Estimates, from a fitted model

For each compound: ML-estimated melting temperature [kelvin]; ML-estimated Debye temperature [kelvin]; ML-estimated atomic volume Ω [Å³]
IrLi₂Ge₃ | 1178 310 15.7
Ca₃S₅ | 1390 360 23
Al₅Sc₃O₁₂ | 2241 820 9.9
CeBaGe₂S₆ | 1388 250 25
I₂O₇ | 465 270 14.4
SbBr₅ | 317 110 37
NaTeCN | 580 160 24
Ga₄Al₂Hf | 992 320 17.3
K2Ge(SbS3)2 | 834 200 27
GaB | 936 520 11.8
La₇Ba₂Rb₃S₆O₃₂ | 1551 350 15.1
AuTa₂ | 2286 260 17.5
S15N8 | 362 200 21
NaTlS2 (space group Pna21) | 827 180 25
Al₂Na₃Sb₃ | 978 200 28
Rh₃In | 1684 290 15.2
PrCs₃I₆ | 950 97 51
Nb₃NaS₈ | 1348 270 20
HfSmRb₃Cl₁₀ | 1036 170 30
In₉Os₈Tm₂₆ | 1589 210 24
LiCsBr₂ (space group Cmcm, No. 63) | 770 150 33
SCl₄ (space group P31c, No. 159) | 243 150 28
Zn₁₀Sc₁₁ | 1431 390 18.8
CrVSi | 1946 610 12.6
Ni₆TaZr | 1760 400 12.7
In₉Mn₈Er₂₆ | 1368 220 26
BaB₅O₈F | 1210 500 11.1
LaCs₂Br₅ | 987 130 39
CuMg (space group Pm3̄m, No. 221) | 1031 340 15.5
NiCrAl | 1516 490 12.5
Fe₃Tm₂CaGeO₁₀ | 1695 490 11.4
Rb2BaP2S6 | 1045 190 28